Calculated results with some random noise added

Crystal, Space group, System, Theory, Neutral-state association energy [eV]
HfZrO4, Pc, "Al_Zr substitutional defect in the first coordination shell of Ti at a site normally held by Hf, an ordered alloy", approximate HSE06, 0.1